Calculated results with some random noise added

Compound, Symmetry, Case, Method, Result
α-Al2O3, -, complex formed by Ca on the Al site and Ca on the Al site, approximate HSE06, transition level above valence band (0/-1) 1.08 eV
monoclinic HfO2, P21/c, La on Hf's site next to interstitial Cu, approximate HSE06, binding energy (positive if they attract) (La_Hf(-1) + Cu_i(+1) → La_Hf–Cu_i(0)) 0.41 eV
BN, F-43m, C on B's site next to Mg on B's site, approximate HSE06, binding energy (positive if they attract) (C_B(+1) + Mg_B(-1) → C_B–Mg_B(0)) 1.31 eV
wurtzite AlN, P63mc, Si on Al's site next to a vacancy of N, approximate HSE06, transition level above valence band (-1/-3) 5.11 eV